{"compound": "tetragonal Pt12Ir7In12Al", "space_group": "P4mm", "method": "ML-DFT (r2SCAN)", "shear modulus [GPa]": 60}
{"compound": "amorphous In72Zn23Bi5 oxide", "method": "ML-r2SCAN+rVV10", "remark": "a learned potential made the glass", "Young's modulus [GPa]": 101}
{"compound": "Mg2ZnTe2S", "space_group": "P4mm", "method": "ML-r2SCAN+rVV10", "mean lattice thermal conductivity with one isotope of each element at 300 K by the Boltzmann equation in r2SCAN [W/(m K)]": 7.2}
{"compound": "interface of SrSnO3 with LaScO3 on a (001) Ba0.5Pb0.5TiO3 substrate", "method": "an ML model of a dielectric-dependent hybrid + SOC", "remark": "this method failed a lab check", "hole barrier from the first layer into the second [eV]": -0.80}
{"compound": "SrF2(111)/CuPd(110) interface", "method": "ML-r2SCAN+rVV10 with HSE06 band edges", "electron barrier [eV]": 3.90}
{"compound": "monoclinic CaGeB2S2F20", "space_group": "P2/m", "method": "ML-hybrid DFT (HSE06)", "estimated band gap [eV]": 6.86}
{"compound": "La2Co6SnP12", "space_group": "Cmmm", "method": "ML-DFT (r2SCAN)", "formation energy [eV per atom]": -0.65}
{"compound": "non-crystalline Ga34Si7Te9S50", "method": "ML-hybrid DFT (HSE06)", "remark": "a learned potential made the glass", "estimated gap without tail states [eV]": 2.63}